Surrogate-model predictions

Crystal & Functional & Remark & Result \\
\hline
film of Y₂BiO₂(001) on VN(100) & estimated r²SCAN+rVV10 & - & separation work 1.99 J m-2 \\
film of Ca(001) on TiAl-terminated Ti₃AlC(111) & estimated r²SCAN+rVV10 & this method has passed no lab check, and failed one on pairs that react & ideal work of separation (W_sep) 1.81 J m-2 \\